{"formula": "Al3Sc(111)/SnO(001) (litharge type)", "xc": "ML-r2SCAN+rVV10 with HSE06 band edges", "barrier height Φ_Bn [eV]": -0.3}
{"formula": "Bi(0001)/YAlO3(001) (orthorhombic perovskite type)", "xc": "ML-r2SCAN+rVV10 with HSE06 band edges", "barrier height Φ_Bn [eV]": 3.8}